compound	space group	theory	effective mass of a hole (m*$_{h}$) [m_e]
BaCd$_{2}$O$_{3}$	P-3m1, trigonal	ML-DFT (r2SCAN)	1.50
ordered K$_{1.5}$Rb$_{1.5}$TeHO$_{4}$	P2$_{1}$/m, monoclinic	ML-r2SCAN+rVV10	10.0